formula	space group	functional	44 component of the elastic stiffness tensor in Voigt notation [GPa]
tetragonal RuMn2Hf3	P4/mmm, tetragonal	ML-r2SCAN	74.0
CaTi6N5	Cmmm	ML-r2SCAN	104.8
Fr5Te2Se	P3112	ML-r²SCAN+rVV10	6.5
rhombohedral Cu4ScHf3	R-3m, rhombohedral	ML-r2SCAN	43.2
monoclinic RuCoSr3	P21/m, monoclinic	ML-r2SCAN	15.3
L21 InAu2Sm	-	ML-r2SCAN	25.1
trigonal CrKAsO6	P312, trigonal	ML-r2SCAN	14.8
La6TaAg3Au2	Cmmm	ML-r2SCAN	20.1
cubic Si10SnPd28	Pm-3m, cubic	ML-r2SCAN	64.6
hexagonal Au2Gd8C3N3	P6/mmm, hexagonal	ML-r2SCAN	51.6
monoclinic Zn2Ca2Sr3	C2/m, monoclinic	ML-r2SCAN	12.0
SrNd2O4	Pnma	ML-r2SCAN	48.3
cubic Pt7Cu7Co16Al5	Pm-3m, cubic	ML-r2SCAN	121.8
hexagonal BaRb	P-6m2, hexagonal	ML-r²SCAN+rVV10 and r²SCAN	2.8
LaAl3	Pm-3m	ML-r2SCAN	60.5
orthorhombic MnV10	I222, orthorhombic	ML-r2SCAN	27.4